Estimates from a network trained on simulations for possibly hypothetical materials:

Task: estimate the ML-r2SCAN with HSE06 band edges result for CuGa2 deposited on Ga2AsP(001) (remark: this method failed a lab check).
Answer: n-SBH 1.2 eV

Q: What does an ML model of an optimally tuned hybrid with spin-orbit coupling give for Rb4OI2 (I4/mmm)?
A: The predicted electronic band gap is 3.4 eV.

Task: estimate the ML-r2SCAN+rVV10 with HSE06 band edges result for a RuAl(110) contact to monolayer ZrS2 (remark: this method failed a lab check).
Answer: n-SBH 0.6 eV

Task: estimate the ML-r2SCAN meta-GGA result for Bi and Lu on each other's sites in LuBiO3 (Pnma) (charge: 0).
Answer: formation energy of a close antisite pair 1.3 eV

Q: What does ML-r2SCAN meta-GGA give for Sr2MgMoO6 (strontium magnesium molybdate) (Fm-3m)?
A: The m_h is 1.9 m₀.

Task: estimate the ML-r2SCAN meta-GGA result for Sr3La2Mg5Bi10 (Pmm2).
Answer: formation energy -0.7 eV per atom

Task: estimate the ML-DFT (PBEsol) result for the SnY3Si5(110) surface (I41md).
Answer: work function 4.0 eV

Task: estimate the ML-r2SCAN+rVV10 result for glassy Si–Mg–O–N (33.6 at.% Si, 6.9 at.% Mg, 30.4 at.% O and 29.2 at.% N) (remark: a learned potential made the glass).
Answer: Young's modulus 156 GPa

Q: What does ML-r2SCAN meta-GGA give for V3B2 deposited on AlGaN2(000-1)?
A: The interfacial energy is 1.7 J/m2.

Q: What does ML-r2SCAN+rVV10 give for glassy Zn–Sn–W–O (15.8 at.% Zn, 12.2 at.% Sn, 7.9 at.% W and 64 at.% O) (remark: a learned potential made the glass)?
A: The Young's modulus is 88 GPa.

Q: What does ML-r2SCAN with HSE06 band edges give for LaZn deposited on SiGe(001) (remark: this method failed a lab check)?
A: The n-SBH is 0.3 eV.

Q: What does ML-r2SCAN meta-GGA give for the Zn2Ag10Y(010) surface (Fmmm)?
A: The work function is 4.1 eV.